Neural-network predictions for known or invented materials (not calculations)

When monoclinic MgSn(SO4)2 in #12 is calculated with ML-r2SCAN and HSE06, the total integrated IR intensity is 9498 km/mol. When hexagonal LaZnIr in #194 is calculated with ML-r²SCAN, the Poisson's ratio (μ) is 0.378. We ran ML-r²SCAN on orthorhombic CdInS2 in #33 and found that its vibrational free energy at 600 K is -180 meV atom⁻¹. When triclinic AlZnTeAs2Se in #2 (absolute temperature 300 K) is calculated with ML-r²SCAN, the median speed of heat-carrying phonons is 1.81 km s⁻¹.